Estimated by a model fitted to DFT

At the surrogate r2SCAN+rVV10 level, cubic LaAlO3(110) covered by hexagonal TaSi2(10-10) (remark: this method failed a lab check: work of separation) shows an ideal work of separation of 2 J m-2.
According to surrogate r2SCAN+rVV10, Al3Sc(111) on TaN-ended TaN(0001) (ε-TaN structure) (remark: this method has passed no lab check, and failed one on pairs that react) has an ideal work of separation of 2.7 J m-2.
According to surrogate r2SCAN+rVV10, I4/mcm KInTe2(100) on R-3m RbPrSe2(0001) has an ideal work of separation of 0.3 J m-2.
At the surrogate r2SCAN+rVV10 level, a film of Ga(010) on orthorhombic perovskite-type CaTiO3(100) (remark: this method failed a lab check: a work of adhesion's change between two substrates) shows an ideal work of separation of 0.8 J m-2.
At the surrogate r2SCAN+rVV10 level, Pm-3n Nb3Sn(100) on F-43m ZnS(100) (remark: this method failed a lab check: work of separation) shows an ideal work of separation of 2.5 J m-2.
At the surrogate r2SCAN+rVV10 level, orthorhombic PbBr2(001) covered by hexagonal TaSi2(10-11) (remark: this method failed a lab check: work of separation) shows an ideal work of separation of 0.8 J m-2.
According to surrogate r2SCAN+rVV10, P6/mmm TaB2(10-11) on Pmn21 Te2SO7(110) (remark: this method failed a lab check: work of separation) has an ideal work of separation of 1.3 J m-2.
According to surrogate r2SCAN+rVV10, cubic CaS(100) covered by orthorhombic KO(010) has an ideal work of separation of 0.5 J m-2.